Calculated results with some random noise added

When the Zr(Al)–B(Al) complex in wurtzite aluminum nitride is calculated with approximate hybrid DFT (HSE06), the charge-state transition level (1+/0) under the CBM is 1.84 eV.
We ran approximate hybrid DFT (HSE06) on Au on Si's site next to interstitial F in diamond cubic Si [Fd-3m] and found that its charge-state transition level (2+/1+) under the CBM is 1.01 eV.
When N on O's site next to Ta on Zr's site in monoclinic ZrO2 [P21/c] is calculated with approximate hybrid DFT (HSE06), the charge-state transition level (5+/3+) under the CBM is 4.04 eV.
When the Mg(Al)–Mg(Al) complex in sapphire (alumina) is calculated with approximate hybrid DFT (HSE06), the charge-state transition level (1−/2−) under the CBM is 6.53 eV.